Surrogate-model predictions

silicon (Si), complex of a substitutional N dopant and a Mn interstitial defect (N_Si–Mn_i) / ML-hybrid DFT (HSE06) / binding energy Eb for neutral pair from neutral constituents (energy cost of separating the pair): 2.29 eV
ZnTe (space group F-43m), B migration by the vacancy mechanism, zinc-blende, on Zn's site, paired with a vacancy of Zn, charge -1 / estimated DFT (r2SCAN) / migration barrier: 1.89 eV
alpha-aluminium oxide, complex of an As-on-O substitution and a Li interstitial defect (As_O–Li_i) / estimated hybrid DFT (HSE06) (remark: shallow levels aren't counted) / (4+/3+) transition level above the valence band: 1.17 eV
β-Si3N4 (space group P63/m), Sr on Si's site next to interstitial Na / surrogate hybrid DFT (HSE06) / binding energy Eb for neutral pair from neutral constituents (energy cost of separating the pair): 4.98 eV